Neural-network predictions for real and hypothetical materials (not first-principles results):

When amorphous Nb-Pb-O (cation ratio Nb:Pb = 61:39) is calculated with ML-r2SCAN with HSE06's shift (remark: a learned potential made the glass; this method failed a lab check), the estimated optical gap E_opt from Tauc extrapolation is 3.86 eV.
We ran ML-r2SCAN with HSE06's shift on amorphous Ge29Te65Ag6 (remark: a learned potential made the glass; this method failed a lab check) and found that its estimated optical gap E_opt from Tauc extrapolation is 0.37 eV.
We ran ML-r2SCAN with HSE06's shift on amorphous Ta70Y30 oxide (remark: a learned potential made the glass; this method failed a lab check) and found that its estimated optical gap E_opt from Tauc extrapolation is 4.82 eV.
We ran ML-r2SCAN with HSE06's shift on amorphous germanium-silicon-selenium (19 at.% Ge, 50 at.% Si and 31 at.% Se) (remark: a learned potential made the glass; this method failed a lab check) and found that its estimated optical gap E_opt from Tauc extrapolation is 1.23 eV.